Task: estimate the ML-DFT (r2SCAN) result for Al9 Hf2 Sc1 (space group R-3m).
Answer: elastic constant (C12) 62 GPa

Task: estimate the ML-DFT (r2SCAN) result for Au2 Cu2 Mg1 (space group C2/m).
Answer: elastic constant (C12) 120 GPa

Task: estimate the ML-DFT (r2SCAN) result for Fe10 Ga3 Sb2 Zn2 (space group P6$_3$/m).
Answer: elastic constant (C12) 81 GPa

Task: estimate the ML-r²SCAN+U and HSE06 result for Al1 As2 O8 Sc1 (space group I-4m2).
Answer: elastic constant (C12) 55 GPa

Q: What does ML-DFT (r2SCAN) give for Cu2 O7 S2 (space group C2/c)?
A: The elastic constant (C12) is 37 GPa.

Task: estimate the ML-DFT (r2SCAN) result for Hf1 N5 Ti5 (space group C2/m).
Answer: elastic constant (C12) 134 GPa

Q: What does ML-r²SCAN+rVV10 give for Ge2 Te4 Ti2 Zr3 (space group R-3m)?
A: The elastic constant (C12) is 42 GPa.

Q: What does ML-DFT (r2SCAN) give for O6 Pb1 Rh1 Ru1 (space group P4$_2$nm)?
A: The elastic constant (C12) is 191 GPa.

Task: estimate the ML-DFT (r2SCAN) result for Au1 In6 Mn2 Si1 Zn6 (space group P2).
Answer: elastic constant (C12) 47 GPa

Task: estimate the ML-DFT (r2SCAN) result for Al2 Au1 V3 W2 (space group P-4m2).
Answer: elastic constant (C12) 105 GPa

Task: estimate the ML-DFT (r2SCAN) result for In2 Sc1 Si1 (space group P4/mmm).
Answer: elastic constant (C12) 58 GPa

Q: What does ML-DFT (r2SCAN) give for Cu2 N3 P3 (space group P2$_1$)?
A: The elastic constant (C12) is 96 GPa.